## SrOsO3 (C2/m)
ML-r2SCAN results
hydrostatic bulk modulus: 146 GPa

## SrCa2B12O21 (Pm), at 300 K
ML-r2SCAN results
median free path (heat carriers): 13.1 nm

## PmCl3 (C2)
ML-r2SCAN+rVV10 results
volume: 27.2 Å³ per atom

## Co2SnRh3 (P6/mmm)
ML-LDA results
Young's modulus: 225 GPa

## Sn2O (P312)
ML-r2SCAN results
universal anisotropy index: 2.20

## Zn8MgSc3 (P3m1)
ML-r2SCAN results
interband ε2 (0.75 eV): 66

## InMgY3S7 (P6_3)
ML-r2SCAN results
elastic constant (C44): 38.2 GPa

## Ca2MgNi4Sb3 (P-4m2)
ML-r2SCAN results
hydrostatic bulk modulus: 87 GPa

## TiCoAs2O6 (C2/c)
ML-r2SCAN+U results
largest atomic moment: 2.58 μB

## Ga6Mg5O14 (Cmc2_1)
ML-r2SCAN results
largest longitudinal d: 1.5 pC/N

## Rb2CaCdAs2 (P-4m2)
ML-r2SCAN + SOC results
r2SCAN gap with the coupling: 0.94 eV

## Bi6Sr13O4 (P4/mmm), Ba-for-Sr substitution (BaSr)
ML-r2SCAN with HSE06 band edges results
remark: further charges may be stable
transition level below conduction band (+1/0): 1.07 eV

## Al6TiSr2SiO15 (Cc)
ML-r2SCAN+rVV10 shifted to the HSE06 gap results
birefringence at 589 nm: 0.029

## Pa-3 CoS2(100) on P6422 TaSi2(10-10)
ML-r2SCAN+rVV10 results
contact potential: 1.05 eV

## BaMn2Sb2 (P-3m1)
ML-HSE06 results
estimated least direct gap: 1.39 eV

## Sn4Au3PdY2 (P-4m2)
ML-r2SCAN results
formation energy with spin-orbit coupling: -0.54 eV/atom

## In3PtY2 (R-3m)
ML-r2SCAN results
universal anisotropy index: 0.078

## MoInBa2O6 (I4/mmm)
ML-r2SCAN+U results
elastic constant (C11): 268 GPa

## AgCu3MnScLaS7 (P-1)
ML-r2SCAN results
distance to the next conduction band of its spin: 0.06 eV

## PtP2(100)/Cu3Al(001) interface
ML-r2SCAN+rVV10 results
shortest distance across: 2.23 Å

## Pt3CoY (I4mm)
ML-r2SCAN results
reflectance (450 nm): 57.9 %

## Ga(010) on Nb2O5(100) (B-type pentoxide structure)
ML-r2SCAN+rVV10 results
spacing: 1.73 Å

## Y5W4Zn (P4/mmm)
ML-r2SCAN results
elastic constant (C11): 164 GPa

## melt-quenched amorphous Ni66Ti20Hf14
ML-r2SCAN results
remark: a learned potential made the glass
mean coordination: 12.2